Estimates, from a fitted model

Columns: ML-estimated atomic volume [Å³]; ML-estimated enthalpy of formation from the elements [eV/atom]; ML-estimated bulk modulus [gigapascals]
InKCr2O8: 15.76, -1.83, 28.1
SrSiH2O4: 10.93, -2.53, 68
AsNF2: 15.82, -1.10, 12.1
Re2MnO6: 10.92, -1.79, 206
ZnGa6Te10: 30.6, -0.52, 36.3
rhombohedral YbZn3Si7 (R-3c): 17.44, -0.18, 87
Gd3Sn3Ru7: 18.19, -0.43, 145
Ta6S2O19: 13.45, -2.59, 97